Values estimated by a neural network for known or invented materials (not first-principles results)

| compound | symmetry | theory | atomisation energy per atom including spin-orbit effects [eV per atom] |
|---|---|---|---|
| BaLi2Sb2Te5 | R3m | ML-r²SCAN+rVV10 | 3.0 |